CeIr2B [No. 180], Ce/Ir site exchange, charge: 0 / ML-r²SCAN / energy to exchange two nearby atoms 3.99 eV
ZrCo4Si2 (0 0 1) surface [No. 136] / ML-r²SCAN / adsorption energy of CH3 by r2SCAN 0.00 eV
Lu6Zr26C31 [No. 221] / ML-r²SCAN / plasma frequency 2.79 eV
Mg–Si–Al–Ti–O–N glass (18 at.% Mg, 11.9 at.% Si, 9.7 at.% Al, 4.4 at.% Ti, 38.1 at.% O and 17.9 at.% N) / an ML model of a learned potential / density 2.96 g/cm³
Zr4AsP2S [No. 188] / ML-r²SCAN / plasma frequency 3.64 eV
Al3Rh/HfO2 stack / ML-r²SCAN (remark: a learned potential made the glass) / unrelaxed work of separation 2.03 J/m²
Bi2SnS5 (0 0 1) surface [No. 12] / ML-r²SCAN / surface energy 0.12 J/m²
Nb21V3Mo16 (1 1 1) surface [No. 136] / ML-r²SCAN / work function 4.02 eV
bcc zinc metal, dilute-limit Hf incorporation / ML-r²SCAN / heat of solution from its element -0.18 eV
amorphous Ta0.9Dy0.1O1.75N0.44 on 4H-SiC / ML-r²SCAN with hybrid band edges (remark: a learned potential made the glass; this method failed a lab check; 4f levels left out) / electron barrier -0.11 eV
a-Cr46Ge33Te21 / ML-r²SCAN+rVV10 (remark: a learned potential made the glass) / formation energy 0.11 eV/atom
amorphous Si79Mg21 oxide / ML-r²SCAN with HSE06's shift (remark: a learned potential made the glass; this method failed a lab check) / predicted Tauc gap 6.61 eV
single-layer MoSSe (S side down)/Mo(100) / ML-r²SCAN+rVV10 with HSE06 band edges (remark: this method failed a lab check) / electron barrier 0.71 eV
La4Y2Mn6As6C3 (0 0 1) surface [No. 12] / ML-BEEF-vdW, on RPBE's structures / adsorption energy of N by BEEF-vdW -0.39 eV
barium orthovanadate [No. 166], molybdenum-on-vanadium substitution / ML-HSE (remark: further charges may be stable) / transition level above valence band (0/-1) 5.11 eV
monolayer ZrS3 on Ti2CCl2 / ML-r²SCAN+rVV10 / unrelaxed work of separation 0.28 J/m²